Surrogate-model predictions

| Compound | Space group | System | Functional | Result |
|---|---|---|---|---|
| zinc-blende gallium monoarsenide | - | K–N defect pair (K_Ga–N_As) | estimated HSE06 | pair binding energy for neutral defects (positive if bound) 1.18 eV |
| monoclinic gallia | - | Ag–Sn defect pair (Ag_Ga–Sn_Ga) | surrogate HSE06 | pair binding energy for Ag_Ga⁰ + Sn_Ga¹⁺ -> (Ag_Ga-Sn_Ga)¹⁺ (positive if bound) 0.12 eV |
| baddeleyite-type hafnium dioxide | - | Sr–Co defect pair (Sr_Hf–Coᵢ) | surrogate HSE06 | pair binding energy for neutral defects (positive if bound) 5.78 eV |
| germanium-I | - | Nb–O defect pair (Nb_Ge–Oᵢ) | ML-HSE06 | pair binding energy for Nb_Ge¹⁺ + Oᵢ⁰ -> (Nb_Ge-Oᵢ)¹⁺ (positive if bound) 0.52 eV |
| h-BN | P63/mmc | Ga on B's site next to Li on B's site | ML-estimated HSE06 | pair binding energy for Ga_B⁰ + Li_B¹⁺ -> (Ga_B-Li_B)¹⁺ (positive if bound) 0.98 eV |
| monoclinic ZrO2 | P21/c | Si on O's site next to a vacancy of Zr | ML-HSE06 | pair binding energy for Fermi level at the host's own trapped hole's level (positive if bound) 3.65 eV |
| α-quartz SiO2 | P3221 | Sr on Si's site next to interstitial O | ML-estimated HSE06 | pair binding energy for neutral defects (positive if bound) 2.63 eV |
| calcium difluoride | Fm-3m | Si–Be defect pair (Si_Ca–Beᵢ) | surrogate HSE06 | pair binding energy for Si_Ca²⁻ + Beᵢ⁰ -> (Si_Ca-Beᵢ)²⁻ (positive if bound) 2.26 eV |
| zinc-blende CdTe | F-43m | interstitial Co next to interstitial Mn | ML-predicted HSE06 | pair binding energy for neutral defects (positive if bound) 0.32 eV |
| alpha-quartz germanium oxide | - | Al–Be defect pair (Al_Ge–Beᵢ) | ML-predicted HSE06 | pair binding energy for neutral defects (positive if bound) 4.28 eV |
| corundum (aluminium oxide) | - | Hf–Sr defect pair (Hf_Al–Sr_Al) | ML-HSE06 | pair binding energy for neutral defects (positive if bound) 6.43 eV |
| cubic indium monophosphide | F-43m | Zn–F defect pair (Zn_In–Fᵢ) | ML-predicted HSE06 | pair binding energy for n-type limit, EF = Ec (positive if bound) -0.38 eV |
| cubic yttrium(III) oxide | Ia-3 | C–Sc defect pair (C_O–Sc_Y) | ML-estimated HSE06 | pair binding energy for C_O¹⁺ + Sc_Y⁰ -> (C_O-Sc_Y)¹⁺ (positive if bound) 0.76 eV |
| sinoite (disilicon dinitride oxide) | - | W–vacancy defect pair (W_Si–V_N) | estimated HSE06 | pair binding energy for W_Si²⁺ + V_N¹⁺ -> (W_Si-V_N)³⁺ (positive if bound) -0.64 eV |
| 4H-carborundum | P6₃mc | Be–Cr defect pair (Be_Si–Cr_Si) | ML-predicted HSE06 | pair binding energy for Be_Si²⁻ + Cr_Si⁰ -> (Be_Si-Cr_Si)²⁻ (positive if bound) 0.25 eV |
| 2H-WS2 | P63/mmc | C on S's site next to C on W's site | ML-HSE06 | pair binding energy for C_S⁰ + C_W⁰ -> (C_S-C_W)⁰ (positive if bound) 0.88 eV |
| rutile tin(IV) oxide | - | C–Co defect pair (C_O–Coᵢ) | surrogate HSE06 | pair binding energy for n-type limit, EF = Ec (positive if bound) 1.37 eV |
| antiferrodistortive strontium titanium oxide | - | Ag–Fe defect pair (Ag_Ti–Fe_Ti) | estimated HSE06 | pair binding energy for neutral defects (positive if bound) 0.47 eV |
| wurtzite ZnO | P63mc | Mg on Zn's site next to Ta on Zn's site | ML-predicted HSE06 | pair binding energy for Mg_Zn⁰ + Ta_Zn³⁺ -> (Mg_Zn-Ta_Zn)³⁺ (positive if bound) 0 eV |
| ordered Hf₀.₅Zr₀.₅O₂ | Pc | Ga–Na defect pair (Ga_Hf–Naᵢ), atomically ordered alloy | ML-predicted HSE06 | pair binding energy for Ga_Hf⁰ + Naᵢ¹⁺ -> (Ga_Hf-Naᵢ)¹⁺ (positive if bound) 0.47 eV |
| hexagonal gallium mononitride | - | La–W defect pair (La_Ga–W_Ga) | surrogate HSE06 | pair binding energy for p-type limit, EF = Ev (positive if bound) 0.07 eV |
| β-trisilicon tetranitride | - | Se–Sn defect pair (Se_N–Sn_Si) | surrogate HSE06 | pair binding energy for Se_N¹⁻ + Sn_Si²⁻ -> (Se_N-Sn_Si)³⁻ (positive if bound) 0.06 eV |
| 2H-aluminium nitride | - | Sb–Ta defect pair (Sb_Al–Ta_Al) | ML-estimated HSE06 | pair binding energy for Sb_Al²⁺ + Ta_Al²⁺ -> (Sb_Al-Ta_Al)⁴⁺ (positive if bound) -1.96 eV |
| zinc-blende SiGe | F-43m | Sr on Ge's site next to a vacancy of Ge, an ordered alloy | ML-predicted HSE06 | pair binding energy for Sr_Ge⁰ + V_Ge¹⁻ -> (Sr_Ge-V_Ge)¹⁻ (positive if bound) 2.19 eV |